Estimates, from a fitted model

# ML-estimated band gap [electron volts]; ML-estimated Debye temperature θ_D [K]; ML-estimated thermal conductivity [W/(m K)]
Tb4SiSe4S4: 2.12 259 0.93
Te0.96O0.04: 0.40 151 1.35
Mg3CoSc0.98In0.02O6: 2.99 668 4.89
AgTaTe2O7: 3.41 304 1.22
EuCu1.7Ag0.3GeSe4: 1.85 212 0.91
TeS2O4: 3.07 221 1.83
Sr0.6Ba2.4W2O9: 3.89 276 1.45
CrPSe4 (C2/m): 0.98 206 3.32